PdRhSrZn [I-4m2]
functional: ML-r2SCAN
mean sound speed: 2.3 km/s

BaGaF5 [C2/c]
functional: ML-r2SCAN
m*_pol (electron): 1.9 mₑ

CoNiSbTi [F-43m]
functional: ML-r2SCAN
density ρ: 8.5 g/cc

CsF5Ge [P4/mmm]
functional: ML-r2SCAN shifted to the HSE06 gap
double refraction for 589 nm light: 0.010